# Values estimated by a neural network (not first-principles results)

Q: What does ML-r2SCAN meta-GGA give for MgZnRhBa (space group R3m, #160)?
A: The shear modulus G is 16.4 GPa.

Task: estimate the ML-r2SCAN meta-GGA result for CeThSiNi2Ge (space group Pmm2).
Answer: shear modulus G 41.4 GPa

Q: What does ML-r2SCAN meta-GGA give for Al₃Zn₉Ni₁₄Te₂Pd₂ (space group P3m1, #156)?
A: The shear modulus G is 38.7 GPa.

Task: estimate the ML-r2SCAN meta-GGA result for Ti₅Zr₃C₄N₃ (space group Cmcm, #63).
Answer: shear modulus G 170 GPa